Surrogate-model predictions

* film of MgCu₂(110) on Mo₃B₂(201): surrogate r2SCAN+rVV10 work of separation W_sep 3.4 J m⁻²
* film of YZn(110) on CuAl(101̄): surrogate r2SCAN+rVV10 work of separation W_sep 2.6 J m⁻²
* film of TaNi₃(001) on NaNO₃(0001): surrogate r2SCAN+rVV10 (remark: this method failed a lab check: work of separation) work of separation W_sep 1.6 J m⁻²
* film of LiZn(111) on KPrS₂(0001): surrogate r2SCAN+rVV10 (remark: this method failed a lab check: work of separation) work of separation W_sep 0.6 J m⁻²
* film of TaNi₂(001) on HfSiO₄(110): surrogate r2SCAN+rVV10 (remark: this method failed a lab check: work of separation) work of separation W_sep 1.2 J m⁻²
* TiAl(101)/C49-structured TiSi₂(111): surrogate r2SCAN+rVV10 (remark: this method has passed no lab check, and failed one on pairs that react) work of separation W_sep 3.2 J m⁻²
* film of BaAg₂(011) on TiB₂(101̄2): surrogate r2SCAN+rVV10 work of separation W_sep 1.9 J m⁻²
* film of Mg(0001) on TiGa₃(101): surrogate r2SCAN+rVV10 work of separation W_sep 1.8 J m⁻²
* P63mc ZnS(0001)A on P-3m1 Ge2Sb2Te5(0001): surrogate r2SCAN+rVV10 work of separation W_sep 0.3 J m⁻²
* P-3m1 Ta2C(10-10) on C2/c Pd5B2(201): surrogate r2SCAN+rVV10 work of separation W_sep 4.7 J m⁻²
* film of YMg(110) on HfRu(100): surrogate r2SCAN+rVV10 work of separation W_sep 4.5 J m⁻²
* film of Hf₂Si(001) on K₂MgH₄(001): surrogate r2SCAN+rVV10 (remark: this method failed a lab check: work of separation) work of separation W_sep 0.6 J m⁻²